# Neural-network predictions (not simulated directly)

ML-r2SCAN+rVV10 run on AgAcS2 (space group R-3m), at 300 K finished: lattice thermal conductivity without isotope scattering = 1.4 W/mK
ML-r2SCAN+rVV10 run on Na2PRb (space group Pmmn) finished: isotope-pure κ_ph at T = 300 K, averaged over directions (BTE, r2SCAN) = 1.3 W/mK